ML estimates for possibly hypothetical materials (not first-principles results).

According to ML-HSE06, on the structure from r2SCANh, BaGa2As2O7 [Pnma, orthorhombic] has an electronic permittivity in HSE06 of 3.06.
At the ML-HSE06 with spin–orbit coupling level, the junction between In0.4375Ga0.5625As and InP, strained to In0.875Al0.125As (001) (remark: this method failed a lab check) shows a hole barrier from the first layer into the second of 0.44 eV.
According to ML-r²SCAN, a-La2O3-SiO2 (molar ratio 52.7:47.3) (remark: a learned potential made the glass) has an estimated gap with tail states of 4.28 eV.
At the ML-HSE level, the point defect Mn_{Ba} in BaYAuSeO2 [Cmcm, orthorhombic] (remark: further charges may be stable) shows a transition level above valence band (0/-1) of 1.64 eV.